# Approximate values from a learned model for known or invented materials (not first-principles results)

YIr on Si(111), with segregated Mo by ML-r²SCAN with HSE06 band edges (remark: this method failed a lab check) -> n-type barrier height 0.37 eV
TiTe/4H-SiC(000-1) Schottky contact by ML-r²SCAN with HSE06 band edges (remark: this method failed a lab check) -> n-type barrier height 1.28 eV